Machine-learning estimates, not calculations

1. Cu2O(111)/GaGeTe(0001) junction: ML-r2SCAN+rVV10 work of separation (WoS) 0.61 J/m2
2. RuTe2(111)/PbCl2(001) junction: ML-r2SCAN+rVV10 work of separation (WoS) 0.38 J/m2
3. BiF3(101)/rhombohedral InSe(0001) junction: ML-r2SCAN+rVV10 work of separation (WoS) 0.26 J/m2
4. Ag(100)/MnSb(10-10) junction: ML-r2SCAN+rVV10 work of separation (WoS) 1.46 J/m2
5. Pm-3m BaNbO3(100) on Cmce CoGe2(111): ML-r2SCAN+rVV10 work of separation (WoS) 1.38 J/m2
6. α-MoB-type WB(110)–La(111) interface: ML-r2SCAN+rVV10 (remark: this method has passed no lab check, and failed one on pairs that react) interfacial cleavage energy 3.12 J/m2
7. rhombohedral LaAlO3(11-20)/Zn2V2O7(021) junction: ML-r2SCAN+rVV10 work of separation (WoS) 1.5 J/m2
8. Nb2C(100)/SrO(100) junction: ML-r2SCAN+rVV10 (remark: this method failed a lab check: work of separation) work of separation (WoS) 1.28 J/m2
9. Ti6Ge5(010)/ZrW2(110) junction: ML-r2SCAN+rVV10 work of separation (WoS) 4.87 J/m2
10. tetragonal MoO2(001)/FeRh(100) junction: ML-r2SCAN+rVV10 work of separation (WoS) 3.19 J/m2
11. Fm-3m Mg2Ge(111) on Fd-3m C(111): ML-r2SCAN+rVV10 work of separation (WoS) 2.16 J/m2
12. CuBr(110)/hexagonal CdS(11-20) junction: ML-r2SCAN+rVV10 work of separation (WoS) 0.34 J/m2
13. HfSi2(021)/LiRhO2(10-14) junction: ML-r2SCAN+rVV10 (remark: this method failed a lab check: work of separation) work of separation (WoS) 2.26 J/m2
14. ScS(100)/Ti2O3(01-12) junction: ML-r2SCAN+rVV10 work of separation (WoS) 1.8 J/m2
15. YSe(100)/Cu2GeTe3(010) junction: ML-r2SCAN+rVV10 work of separation (WoS) 0.85 J/m2
16. TiAl-terminated antiperovskite-type Ti3AlN(001)–In(101) interface: ML-r2SCAN+rVV10 (remark: this method has passed no lab check, and failed one on pairs that react) interfacial cleavage energy 1.98 J/m2
17. MoP(0001)/KNdS2(0001) junction: ML-r2SCAN+rVV10 (remark: this method failed a lab check: work of separation) work of separation (WoS) 0.57 J/m2
18. ThNi2(10-10)/AgInS2(110) junction: ML-r2SCAN+rVV10 (remark: this method failed a lab check: work of separation) work of separation (WoS) 2.22 J/m2
19. F-43m AlAs(110) on R-3m RbNdSe2(10-11): ML-r2SCAN+rVV10 work of separation (WoS) 0.37 J/m2
20. YB4(001)/V3Sn(100) junction: ML-r2SCAN+rVV10 work of separation (WoS) 4.13 J/m2
21. Immm Ti3B4(001) on P2/c ScNbO4(010): ML-r2SCAN+rVV10 (remark: this method failed a lab check: work of separation) work of separation (WoS) 1.9 J/m2
22. SrIn2P2(0001)/Ag5SbS4(110) junction: ML-r2SCAN+rVV10 work of separation (WoS) 1.37 J/m2
23. LiPd(10-10)/CuBSe2(101) junction: ML-r2SCAN+rVV10 (remark: this method failed a lab check: work of separation) work of separation (WoS) 1.82 J/m2
24. MnP-type NiSi(011)–V(110) interface: ML-r2SCAN+rVV10 (remark: this method has passed no lab check, and failed one on pairs that react) interfacial cleavage energy 4.41 J/m2